Rough figures, taken from calculations and perturbed at random

According to approximate HSE06 hybrid DFT, the nitrogen-aluminum pair (NO–AlHf) in o-HfO2 (Pca2_1, no. 29) (remark: Al_Hf–N_O(+4) has rearranged away from the named sites) has an E(3+/4+) - E_VBM of 1.16 eV.